Compound; Space group; Functional; Estimated least direct gap [eV]
Ga2Mg2Se2O3; P-3m1; ML-GW (G0W0@r2SCAN); 3.43